Learned estimates of DFT results (not first-principles results).

When Mn in Cu at 700 K is calculated with ML-r2SCAN, the free energy of solute segregation to grain boundaries is -0.23 eV.
We ran ML-r2SCAN on La2 Os1 Se1 (010) (#25) and found that its E_surf is 0.62 J m-2.
When Cl4 Ge18 H36 N8 O6 Pt1 (#2) is calculated with ML-r²SCAN+rVV10, the m_e* is 1.93 m_0.
When TaSi₂/ZnO(0001̄) is calculated with ML-r2SCAN, the interfacial energy is -0.06 J m-2.
When Pt1 Ru3 Sn4 (#47) is calculated with ML-r2SCAN, the estimated energy gap is 0.00 eV.
We ran ML-r²SCAN+rVV10 on Ba1 Ge2 (#141) and found that its plasma energy is 2.86 eV.
We ran ML-r2SCAN on Ba3 O16 P4 Ra3 (#59) (remark: without LO-TO splitting) and found that its maximum zone-center phonon frequency (no LO-TO splitting) is 1085 1/cm.
We ran ML-r2SCAN on crystalline Lu3Mg on amorphous SiO2 (remark: a learned potential made the glass) and found that its unrelaxed interfacial separation energy per unit area is 3.54 J m-2.